Machine-learning estimates, not calculations

Task: estimate the estimated r2SCAN result for Al-site Ca with an adjacent Al vacancy [-4] in AlAs (zinc-blende).
Answer: kinetic barrier to long-range diffusion 2.12 eV